Surrogate-model predictions for known or invented materials (not calculations):

We ran ML-r²SCAN+rVV10 with HSE06 band edges on the CaTiO3(010)/AlInP2(100) [zincblende (110)] heterointerface and found that its valence band step from AlInP2 to CaTiO3 is -2.78 eV.
When rhombohedral Cd1 S1 Se1 Zn1 (space group No. 160) is calculated with ML-DFT (r2SCAN), the shear modulus is 22.6 GPa.
We ran ML-DFT (r2SCAN) on cubic TaPdGa intermetallic (space group No. 216) and found that its CBM effective mass is 0.30 m₀.
When hexagonal C1 Hf2 Si1 (space group No. 194) is calculated with ML-DFT (r2SCAN), the ωp is 5.15 eV.
We ran ML-r²SCAN+rVV10 on CoGa(110) on a BaTe3(001) substrate (remark: this method failed a lab check) and found that its ideal work of separation (W_sep) is 1.31 J/m^2.
We ran ML-r²SCAN+rVV10 with HSE06 band edges on P42/mnm GeO2(100) on R-3c RhF3(10-11) and found that its valence band step from RhF3 to GeO2 is -1.38 eV.
When a (10-12) slab of hexagonal Zr5AgSb3 (zirconium silver antimonide) (space group No. 193) is calculated with ML-DFT (r2SCAN), the vacuum work function is 3.76 eV.
When In0.75Ga0.25As0.5625P0.4375/GaSb0.8125As0.1875, (001) orientation, at the in-plane lattice constant of GaAs is calculated with ML-HSE06+SOC (remark: this method failed a lab check), the conduction band step from In0.75Ga0.25As0.5625P0.4375 to GaAs0.1875Sb0.8125 is 0.49 eV.
When Ra6SnNb4O18 (space group R-3m) is calculated with ML-DFT (r2SCAN), the clamped-ion permittivity ε∞ computed with the r2SCAN functional is 4.54.
We ran ML-DFT (r2SCAN) on a single chromium impurity atom in hexagonal In (space group No. 194) and found that its solution energy relative to the elemental solute is 0.92 eV.
When crystalline HfZrN2 on amorphous ZrO2 is calculated with ML-DFT (r2SCAN) (remark: a learned potential made the glass), the rigid work of separation is 2.41 J/m^2.
When Nb11CuSiSn8Au4 (space group P-1) is calculated with ML-DFT (r2SCAN), the shear modulus is 58 GPa.
We ran ML-DFT (r2SCAN) on rhombohedral Ca1 O24 P6 Si4 (space group No. 148) and found that its shear modulus is 78 GPa.
When orthorhombic Li9Ca3Ac3N8 (lithium calcium actinium nitride) (space group No. 60) (at 300 K) is calculated with ML-DFT (r2SCAN), the κL (isotopically pure) is 2.09 W m-1 K-1.
When amorphous Hf35Ba34Zr31 oxide is calculated with ML-r²SCAN with HSE06's shift (remark: a learned potential made the glass; this method failed a lab check), the predicted Tauc gap energy ET is 5.32 eV.
When a neutral O vacancy in La7Al8ThO24 (space group R32) (O-rich) is calculated with ML-DFT (r2SCAN), the ΔEf is 6.70 eV.
When TlLu2CuS4 (space group Cmcm) is calculated with ML-DFT (r2SCAN), the CBM effective mass is 0.66 m₀.
When tetragonal CaCoSi3 (calcium cobalt silicide) (space group No. 107) is calculated with ML-DFT (r2SCAN), the electron-phonon resistivity at 300 K is 24.4 micro-ohm cm.
When orthorhombic Ba2 In6 S9 Se3 Sr1(010) surface (space group No. 53) is calculated with ML-DFT (r2SCAN), the ionization potential (IP) is 4.92 eV.
When amorphous germanium-tellurium-sulfur (9 at.% Ge, 31 at.% Te and 60 at.% S) is calculated with ML-r²SCAN+rVV10 (remark: a learned potential made the glass), the per-atom formation energy is 0.03 eV/atom.
When the (110) surface of ZrLa4Rh15 (space group P4/mmm) is calculated with ML-DFT (r2SCAN), the E_surf is 1.68 J/m^2.
When substitutional N on the O site in monoclinic Sr9Cu2Zn4O14 (strontium copper zinc oxide) (space group No. 12) is calculated with ML-r²SCAN with HSE06 band edges (remark: further charges may be stable), the (0/-) defect level above the top of the valence band is 2.00 eV.
When La and Rh on each other's sites in La5RhTe4 (space group P21/c) (charge: 0) is calculated with ML-DFT (r2SCAN), the site-exchange energy for two neighboring atoms is 4.11 eV.
When monoclinic K3PaSn2S6 (potassium protactinium tin sulfide) (space group No. 12) is calculated with ML-r²SCAN+rVV10, the CBM effective mass is 21.5 m₀.